Neural-network predictions for possibly hypothetical materials (not simulated directly)

Task: estimate the ML-r2SCAN result for the Hg impurity in Ni at T = 700 K.
Answer: free energy of segregation to grain boundaries -0.8 eV